crystal	functional	n-type Schottky barrier height [eV]
nickel(001)/barium tungstate (001)	ML-r²SCAN+rVV10 with HSE06 band edges	1.96
ruthenium aluminide (110)/ceria(111)	ML-r²SCAN+rVV10 with HSE06 band edges	0.76
hafnium(0001)/Zr-ended strontium zirconate (101)	ML-r²SCAN+rVV10 with HSE06 band edges	1.12
palladium(111)/lithium niobate (112̄0)	ML-r²SCAN+rVV10 with HSE06 band edges	1.40